compound & theory & free energy of grain boundary segregation [eV] \\
\hline
As solute in hcp Co at 450 K & ML-DFT (r2SCAN) & -0.52 \\
Cu(Re) alloy at 500 K & ML-DFT (r2SCAN) & -0.26 \\
W(Sn) alloy at 900 K & ML-DFT (r2SCAN) & -1.51 \\
V in Ni at 750 K & ML-DFT (r2SCAN) & -0.18 \\
Pd(Al) alloy at 450 K & ML-DFT (r2SCAN) & -0.18 \\
Al(Y) alloy at 800 K & ML-DFT (r2SCAN) & -0.91 \\
F in Al at 450 K & ML-DFT (r2SCAN) & -0.78 \\
Ag(O) alloy at 600 K & ML-DFT (r2SCAN) & -0.36 \\
Na in Pd at 600 K & ML-DFT (r2SCAN) & -0.24 \\
Ta(Ti) alloy at 600 K & ML-DFT (r2SCAN) & -0.41 \\
P in Mo at 550 K & ML-DFT (r2SCAN) & -1.82 \\
Rh(Tl) alloy at 900 K & ML-DFT (r2SCAN) & -0.78 \\
Sb in Cu at 650 K & ML-DFT (r2SCAN) & -0.72 \\
I in Ni at 500 K & ML-DFT (r2SCAN) & -1.34 \\
Fe in Cu at 750 K & ML-DFT (r2SCAN) & -0.14 \\
Ta(Sb) alloy at 600 K & ML-DFT (r2SCAN) & -0.72 \\
Cu(O) alloy at 600 K & ML-DFT (r2SCAN) & -0.84 \\
Ag(H) alloy at 550 K & ML-DFT (r2SCAN) & 0.00 \\
Mo(B) alloy at 450 K & ML-DFT (r2SCAN) & -2.97 \\
Mo in Pd at 600 K & ML-DFT (r2SCAN) & -0.17 \\
W(Ba) alloy at 800 K & ML-DFT (r2SCAN) & -3.06 \\
Ag(Sn) alloy at 750 K & ML-DFT (r2SCAN) & -0.13 \\
W(Tc) alloy at 750 K & ML-DFT (r2SCAN) & -0.60 \\
La in Rh at 700 K & ML-DFT (r2SCAN) & -1.80 \\